Estimates, from a fitted model

For each compound: ML-estimated band-gap energy [electron volts]; ML-estimated zero-frequency dielectric constant; ML-estimated bulk modulus [GPa]
Y2Sc2Ag2SSe6 = 1.47, 17, 61
SrNb4Te0.03O10.97 = 3.40, 55, 160
KHgAsS3 = 2.31, 14, 21
BaGa2Te4 = 1.41, 11, 24
Cu1.94Tl0.01ZnGe0.37Si0.64Se4 (No. 31) = 1.78, 11, 72
Lu4Si3Ag3Bi3O18 = 3.03, 22, 100
Tl2AgBiCl6 = 2.46, 21, 27
K0.8Rb0.2TlO2 = 2.43, 12, 80
Pd0.3Hg0.7O = 1.41, 11, 64
Ca0.01Cd0.99F2 = 6.95, 8, 100
Cs1.8Rb0.2P2PdSe6 = 1.66, 8, 14
Tl2S3 (thallic sulfide) (No. 15) = 1.65, 23, 24
Li2GePbSe4 = 1.67, 32, 38
MgAg0.8Cs1.2GeS4 = 2.89, 7.6, 28
Ca2NiP2O8 = 4.74, 9, 90
Ga0.6As1.4O0.3 = 1.24, 16, 49
Pr1.9Ba0.1Ag0.3O2.92 (No. 12) = 4.01, 25, 130
Ag2In2Ge0.94As0.06Se6 = 1.57, 12, 35
Be0.6Hg0.4S = 2.65, 13, 79
BaIn2Te4 = 1.52, 12, 22
Ag2HgSiSe4 = 1.55, 13, 47
Al0.9In0.1N = 4.96, 10, 190
Ba0.05La0.95ScO3 (No. 62) = 5.86, 28, 170
Ni2Si0.2Ge0.8O4 = 3.92, 9, 200
Cs2.91K0.09SiP2 = 1.58, 11, 17
Al2WO10Se2 = 3.89, 12, 54
In0.85Al0.15N = 1.46, 12, 140
Li2HfTeTl4S8 = 1.55, 26, 32
Ge4TeSe0.9O2.1 = 1.12, 24, 32
Ba2Lu0.6Ho0.4O3Br = 4.66, 17, 65
Cu6GeBrO5 = 2.09, 9, 90
Ba3GaO4Cl = 4.72, 15, 69